{"formula": "Sr7Au5", "sg": "C2/m", "xc": "ML-r2SCAN+rVV10", "cohesive energy [eV/atom]": 3.35}
{"formula": "Hf2Sn4Nb2O13", "sg": "C2221", "xc": "ML-DFT-r2SCAN", "cohesive energy [eV/atom]": 6.13}
{"formula": "NbIr7O9F15", "sg": "R3m", "xc": "ML-DFT-r2SCAN", "cohesive energy [eV/atom]": 4.63}
{"formula": "Cs3Na9(GaO3)4", "sg": "Cm", "xc": "ML-DFT-r2SCAN", "cohesive energy [eV/atom]": 3.81}
{"formula": "ZnSi2C2", "sg": "R-3m", "xc": "ML-DFT-r2SCAN", "cohesive energy [eV/atom]": 5.05}
{"formula": "La2MgSn9", "sg": "P4/mmm", "xc": "ML-DFT-r2SCAN", "cohesive energy [eV/atom]": 3.55}
{"formula": "Ni2Zn3", "sg": "P63/mmc", "xc": "ML-DFT-r2SCAN", "cohesive energy [eV/atom]": 2.91}
{"formula": "MgZn2S4", "sg": "Pnnm", "xc": "ML-r2SCAN+rVV10", "cohesive energy [eV/atom]": 3.38}
{"formula": "Y8SnZn3Te4", "sg": "R-3m", "xc": "ML-r2SCAN+rVV10", "cohesive energy [eV/atom]": 4.38}
{"formula": "HfVZn", "sg": "Imma", "xc": "ML-DFT-r2SCAN", "cohesive energy [eV/atom]": 4.32}
{"formula": "La2Ni5Ga5", "sg": "Pmmm", "xc": "ML-DFT-r2SCAN", "cohesive energy [eV/atom]": 4.29}
{"formula": "Sb6ON", "sg": "R32", "xc": "ML-DFT-r2SCAN", "cohesive energy [eV/atom]": 2.92}
{"formula": "RbPdSb", "sg": "Pmmn", "xc": "ML-r2SCAN+rVV10", "cohesive energy [eV/atom]": 3.16}
{"formula": "MgZn6Co5", "sg": "P-62m", "xc": "ML-DFT-r2SCAN", "cohesive energy [eV/atom]": 2.85}
{"formula": "SrZnGe", "sg": "C2/m", "xc": "ML-DFT-r2SCAN", "cohesive energy [eV/atom]": 2.90}
{"formula": "Rb4SnBr6", "sg": "R-3c", "xc": "ML-r2SCAN+rVV10", "cohesive energy [eV/atom]": 3.09}
{"formula": "Zr2InAl9", "sg": "P4/mmm", "xc": "ML-DFT-r2SCAN", "cohesive energy [eV/atom]": 4.08}
{"formula": "YRh10Ni2", "sg": "Immm", "xc": "ML-DFT-r2SCAN", "cohesive energy [eV/atom]": 5.35}
{"formula": "CoSi9BiSb14", "sg": "R-3m", "xc": "ML-r2SCAN+rVV10", "cohesive energy [eV/atom]": 3.43}
{"formula": "ZrPbSe3S", "sg": "Pmn21", "xc": "ML-r2SCAN+rVV10", "cohesive energy [eV/atom]": 4.33}
{"formula": "TaNb2SeO8", "sg": "Cmmm", "xc": "ML-DFT-r2SCAN", "cohesive energy [eV/atom]": 6.29}
{"formula": "YbThZn8Ni2", "sg": "P-421m", "xc": "ML-DFT-r2SCAN", "cohesive energy [eV/atom]": 2.70}
{"formula": "C13H10IPO", "sg": "P-1", "xc": "ML-r2SCAN+rVV10", "cohesive energy [eV/atom]": 5.11}
{"formula": "Ba2Ni5Sb3", "sg": "Ibam", "xc": "ML-DFT-r2SCAN", "cohesive energy [eV/atom]": 3.88}
{"formula": "RuRh6Pt5", "sg": "Immm", "xc": "ML-DFT-r2SCAN", "cohesive energy [eV/atom]": 5.62}
{"formula": "La2Y2Cu3Ni3As8", "sg": "P1", "xc": "ML-r2SCAN+rVV10", "cohesive energy [eV/atom]": 4.73}
{"formula": "Sr3O2F", "sg": "Cmcm", "xc": "ML-DFT-r2SCAN", "cohesive energy [eV/atom]": 4.93}
{"formula": "Ni3Ga13", "sg": "R3c", "xc": "ML-DFT-r2SCAN", "cohesive energy [eV/atom]": 3.30}
{"formula": "LaIrO3", "sg": "Pm-3m", "xc": "ML-DFT-r2SCAN", "cohesive energy [eV/atom]": 6.01}
{"formula": "MoFe2B2", "sg": "P4/mbm", "xc": "ML-DFT-r2SCAN", "cohesive energy [eV/atom]": 5.71}
{"formula": "HfZr4Nb3", "sg": "Pmc21", "xc": "ML-DFT-r2SCAN", "cohesive energy [eV/atom]": 6.03}
{"formula": "K2BaCaH6", "sg": "P21/c", "xc": "ML-DFT-r2SCAN", "cohesive energy [eV/atom]": 2.45}